Surrogate-model predictions for known or invented materials (not first-principles results)

ML-r²SCAN run on NdRhSb [Pnma] finished: density ρ = 9.0 g/cm³
ML-r²SCAN run on K3ScF6 [Fm-3m] finished: density ρ = 2.5 g/cm³
ML-r²SCAN run on Ba3Zn3Sb2N2 [P-6m2] finished: density ρ = 5.9 g/cm³
ML-r²SCAN run on Sc2SiGeO7 [P2_1] finished: density ρ = 4.1 g/cm³
ML-r²SCAN run on lacunar spinel GaMo4Se8 finished: density ρ = 6.6 g/cm³
ML-r²SCAN run on MgWO4 [I41/a] finished: density ρ = 6.8 g/cm³
ML-r²SCAN run on Sr5Cu3PdSe [P-6] finished: density ρ = 4.7 g/cm³
ML-r2SCAN+rVV10 run on Zr5Ni2Sb [I4/mcm] finished: density ρ = 7.4 g/cm³
ML-r2SCAN+U run on CrLaF4 [C2/c] finished: density ρ = 5.0 g/cm³
ML-r²SCAN run on BaSr4Sn15Ge3Au4 [C2/m] finished: density ρ = 7.1 g/cm³
ML-r²SCAN run on Pd8Zr33C30 [P-1] finished: density ρ = 7.2 g/cm³
ML-r2SCAN+rVV10 run on ScPoBi3 [P4/mmm] finished: density ρ = 9 g/cm³